Estimated by a model fitted to DFT

1. gallium (010) on a B-terminated titanium diboride (0001) substrate: estimated r2SCAN+rVV10 (remark: this method has passed no lab check, and failed one on pairs that react) work of separation 3.02 J/m²
2. Ag3Sn (021) [Pmmn]/tungsten (110) [Im-3m] junction: estimated r2SCAN+rVV10 work of separation 3.08 J/m²
3. AuSn4 (010) [Ccce]/PrCd (111) [Pm-3m] junction: estimated r2SCAN+rVV10 work of separation 2.17 J/m²
4. tantalum (110) [Im-3m]/cobalt (111) [Fm-3m] junction: estimated r2SCAN+rVV10 work of separation 4.92 J/m²
5. Ti4O5 (100) [I4/m]/calcium peroxide (001) [I4/mmm] junction: estimated r2SCAN+rVV10 (remark: this method failed a lab check: work of separation) work of separation 5.08 J/m²
6. molybdenum mononitride (10-11) [P63mc]/strontium titanate (110) [Pm-3m] junction: estimated r2SCAN+rVV10 (remark: this method failed a lab check: work of separation) work of separation 1.78 J/m²
7. trinickel phosphide (100) [I-4]/zinc telluride (110) [F-43m] junction: estimated r2SCAN+rVV10 (remark: this method failed a lab check: work of separation) work of separation 1.27 J/m²
8. beryllium (0001) [P63/mmc]/Pd3S (001) [Cmcm] junction: estimated r2SCAN+rVV10 work of separation 2.62 J/m²
9. scandium monosulfide (100) [Fm-3m]/tantalum oxynitride (100) [P21/c] junction: estimated r2SCAN+rVV10 (remark: this method failed a lab check: work of separation) work of separation 1.61 J/m²
10. Nb5Te4 (110) [I4/m]/IrGe (011) [Pnma] junction: estimated r2SCAN+rVV10 work of separation 1.25 J/m²
11. Ti6O (0001) [P-31c]/HoNiSb (110) [F-43m] junction: estimated r2SCAN+rVV10 (remark: this method failed a lab check: work of separation) work of separation 3 J/m²
12. VTc (100) [Pm-3m]/chromium nitride (100) [Fm-3m] junction: estimated r2SCAN+rVV10 (remark: this method failed a lab check: work of separation) work of separation 4.45 J/m²
13. zirconia (110) [Pca21]/LiTa3O8 (110) [C2/c] junction: estimated r2SCAN+rVV10 work of separation 2.34 J/m²
14. Cu3VS4 (110) [P-43m]/copper(I) chloride (110) [F-43m] junction: estimated r2SCAN+rVV10 work of separation 0.63 J/m²
15. Pm-3m VRh3(100) on Fm-3m LaBi(100): estimated r2SCAN+rVV10 work of separation 2.43 J/m²
16. C2/m TaSb2(20-1) on P-3m1 Sb2Te(0001): estimated r2SCAN+rVV10 work of separation 0.56 J/m²
17. Co2MnSi (111) [Fm-3m]/Pt6Si5 (001) [P21/m] junction: estimated r2SCAN+rVV10 work of separation 4.3 J/m²
18. lanthanum monoselenide (100) [Fm-3m]/palladium (100) [Fm-3m] junction: estimated r2SCAN+rVV10 work of separation 3.05 J/m²
19. ruthenium aluminide (110) on a Zr-terminated strontium zirconate (101) substrate: estimated r2SCAN+rVV10 (remark: this method failed a lab check: a work of adhesion's change between two substrates) work of separation 1.53 J/m²
20. palladium (001) on a Ti-terminated titanium silicon carbide (0001) substrate: estimated r2SCAN+rVV10 (remark: this method has passed no lab check, and failed one on pairs that react) work of separation 5.82 J/m²
21. P4mm BaTiO3(100) on I4/mmm KrF2(112): estimated r2SCAN+rVV10 work of separation 1.01 J/m²
22. Y2BiO2 (101) [I4/mmm]/molybdenum phosphide (10-11) [P-6m2] junction: estimated r2SCAN+rVV10 work of separation 1.66 J/m²
23. molybdenum (111) [Im-3m]/ditantalum silicide (112) [I4/mcm] junction: estimated r2SCAN+rVV10 work of separation 4.89 J/m²
24. bismuth phosphate (10-10) [P3121]/indium antimonide (110) [F-43m] junction: estimated r2SCAN+rVV10 work of separation 0.4 J/m²